This document contains no calculations or measurements, only machine-learned estimates of what each named method would give. Some random noise has been added.

Here the dopant segregation energy (best interface site relative to the semiconductor interior, negative if the interface is preferred) for the W interstitial at the TaGe2 (CrSi2 type)/Si(110) interface (remark: an idealized interface) is given by ML-estimated r2SCAN meta-GGA as -3.0 eV.
Checked the ML-estimated r2SCAN meta-GGA segregation energy (best interface site versus semiconductor bulk, negative values favour pile-up) for Be at a site normally held by Ge at the interface between Al and Ge(111) (remark: an idealized interface) and got -0.81 eV.
For the HfH2 (relaxed from COD 2310961)/Si(111) interface with substitutional Be on the Si site (remark: an idealized interface), ML-estimated r2SCAN meta-GGA gives the interfacial dopant segregation energy as about -1.05 eV.
The ML-estimated r2SCAN meta-GGA dopant segregation energy (positive if the dopant prefers the semiconductor interior to every interface site) for the Li_i defect at the plane of contact between TiC and Ge(111) (remark: an idealized interface) is about -0.1 eV.
System: one Mn atom in an interstitial position at the Si(100) face beneath a layer of TiB (remark: an idealized interface); functional: ML-estimated r2SCAN meta-GGA; best-site segregation energy: -2.4 eV.
Going by ML-estimated r2SCAN meta-GGA, the interfacial segregation energy for the Al-on-Si substitution placed at the a-Tb2O3-on-Si(100) interface (remark: an idealized interface; a learned potential made the glass) should be -0.8 eV.
The ML-estimated r2SCAN meta-GGA value of the interfacial segregation energy (energy at the preferred interface site, taking the semiconductor interior as zero) for the Al_Si substitutional defect located at the SiGe(110)/TiSi2 boundary (remark: an idealized interface) is -0.59 eV.
In ML-estimated r2SCAN meta-GGA, the segregation energy (minimum dopant energy over interface sites minus its energy within the semiconductor) associated with interstitial Ni at the Mg/Si(111) interface (remark: an idealized interface) is about -1.2 eV.
